Surrogate-model predictions

Pnma PdGe(101) on I4/mcm Hf2Ge(211)
functional: ML-predicted r²SCAN+rVV10
interface separation energy: 3.03 J/m²

P-62m TaN(10-10) on Pnnm CuSe2(010)
functional: ML-predicted r²SCAN+rVV10
interface separation energy: 2.57 J/m²

tetragonal TeO2(101)/olivine-type BeAl2O4(010) junction
functional: ML-predicted r²SCAN+rVV10
interface separation energy: 1.11 J/m²

orthorhombic TiSi(210)/tetragonal Ta2Se(001) junction
functional: ML-predicted r²SCAN+rVV10
interface separation energy: 0.73 J/m²

FeB-type ZrGe(010)/cubic Ge(100) junction
functional: ML-predicted r²SCAN+rVV10
remark: this method failed a lab check: work of separation
interface separation energy: 1.97 J/m²

cubic NbO(100)/MgCu2-type ScNi2(111) junction
functional: ML-predicted r²SCAN+rVV10
interface separation energy: 3.91 J/m²

orthorhombic Ni3B(010)/tetragonal BaCu2O2(101) junction
functional: ML-predicted r²SCAN+rVV10
remark: this method failed a lab check: work of separation
interface separation energy: 1.56 J/m²

orthorhombic Cu2GeTe3(101)/hexagonal Li3P(0001) junction
functional: ML-predicted r²SCAN+rVV10
remark: this method failed a lab check: work of separation
interface separation energy: 1.23 J/m²

monoclinic Ta6S(001)/rhombohedral RbSmO2(10-14) junction
functional: ML-predicted r²SCAN+rVV10
remark: this method failed a lab check: work of separation
interface separation energy: 1.51 J/m²

tetragonal Y2BiO2(001)/tetragonal Si3Ge(110) [diamond structure (100)] junction
functional: ML-predicted r²SCAN+rVV10
remark: this method failed a lab check: work of separation
interface separation energy: 2.49 J/m²

P-3m1 SnSe2(0001) on P4mm BaTiO3(100)
functional: ML-predicted r²SCAN+rVV10
interface separation energy: 0.51 J/m²

cubic LaCd(110)/rhombohedral ZnSnF6(01-12) junction
functional: ML-predicted r²SCAN+rVV10
remark: this method failed a lab check: work of separation
interface separation energy: 3.56 J/m²